Y-Ru-Ir-Sn compound Y2RuIrSn2 (Pmc21, #26) by ML-DFT (r2SCAN) => average elastic wave velocity vm 2.41 km s⁻¹